# Approximate values from a learned model for known or invented materials

Within ML-r2SCAN+rVV10, ML InSe in contact with NiAl(110) is found to have a unrelaxed work of separation of 0.37 J/m².
Within ML-r2SCAN+U, rhombohedral YCuO$_{3}$ (R$\bar{3}$c) is found to have a hole mass of 0.85 m_e.